Q: What does ML-r²SCAN give for La2NiAgGe (P21/m)?
A: The imaginary part of the dielectric constant due to interband transitions at 1 eV is 30.

Q: What does ML-r²SCAN give for Al3 Ir4 Sc1 (P4/mmm)?
A: The average sound speed v$_{avg}$ is 3.3 km/s.

Q: What does ML-r²SCAN+rVV10 give for Cr1 Ge1 Se3 (R$\bar{3}$)?
A: The average phonon frequency is 176 1/cm.

Task: estimate the ML-r²SCAN result for Na4Pu9Mg2Ag3 (R32).
Answer: magnetization M 0.00 μ_B/atom

Q: What does ML-r²SCAN shifted to the HSE06 gap give for Fe1 O6 Y3 (R$\bar{3}$)?
A: The energy at which direct absorption first reaches 1 per micrometre is 4.0 eV.

Task: estimate the ML-r²SCAN result for Ca10 Ni14 Sn7 Zn1 (C2/m).
Answer: daylight transmittance of a 10 nm film 36 %

Task: estimate the ML-r²SCAN shifted to the HSE06 gap + spin-orbit coupling result for Ce1 Mg1 Na2 Te4 (Cmce).
Answer: estimated absorption threshold measured from the band-gap energy 0.18 eV

Q: What does ML-r²SCAN+rVV10 shifted to the HSE06 gap give for Ba1 Cd2 P9 Rb6 Sb2 (P2$_{1}$/c)?
A: The optical anisotropy Δn (589 nm) is 0.5.